Approximate values from a learned model (not simulated directly).

When HfWMo2N6 (P-1) is calculated with ML-DFT-r2SCAN, the Young's modulus is 372 GPa.